Estimates for ideal, clean interfaces

{"formula": "indium arsenide (110) [F-43m] with a calcium (100) [Fm-3m] overlayer", "xc": "ML-estimated r²SCAN+rVV10", "remark": "this method failed a lab check: work of separation", "work of separation per unit area [J/m^2]": 1.7}